These calculated values have been blurred a little, so none is exact

GaN (space group P63mc), Ta migration by the interstitial mechanism, wurtzite, charge +3 / approximate r2SCAN (remark: In r2SCAN a form with the displaced host atom further from the guest, or the host further rearranged, lies up to 0.2 eV below the lowest compact form) / barrier to migration along the (0 0 1) plane: 1.81 eV
tetragonal stannic oxide (SnO<sub>2</sub>) (space group P4<sub>2</sub>/mnm), P<sub>i</sub> migration, rutile, q = +5 / approximate r2SCAN (remark: r2SCAN's barrier changed by +0.60 eV from the smaller supercell to the larger, so it may not be converged in the cell's size) / ΔE<sub>m</sub> ([0 0 1] direction): 1.63 eV